{"formula": "Ba4P2Se", "sg": "I-42d, No. 122", "xc": "ML-hybrid DFT (HSE06)", "ε_∞": 7.05}
{"formula": "Bi6CuMg9Na2As", "sg": "Cmcm, No. 63", "xc": "ML-hybrid DFT (HSE06)", "ε_∞": 12.0}
{"formula": "TaTi3FeO10", "sg": "Cc, No. 9", "xc": "ML-hybrid DFT (HSE06)", "ε_∞": 5.44}
{"formula": "AlMg2Ca2RbN4", "sg": "Pca21, No. 29", "xc": "ML-DFT (r2SCAN)", "optical dielectric constant calculated with r2SCAN": 4.90}
{"formula": "TiSrNd2O6", "sg": "P21/c, No. 14", "xc": "ML-hybrid DFT (HSE06)", "ε_∞": 4.22}
{"formula": "Al3GaSrON4", "sg": "R3m, No. 160", "xc": "ML-DFT (r2SCAN)", "optical dielectric constant calculated with r2SCAN": 4.40}
{"formula": "Sr4SnSe5", "sg": "C2/m", "xc": "ML-DFT (r2SCAN)", "optical dielectric constant calculated with r2SCAN": 5.83}
{"formula": "LiAsTeO6", "sg": "P-31c, No. 163", "xc": "ML-r2SCAN0", "ε_∞": 3.16}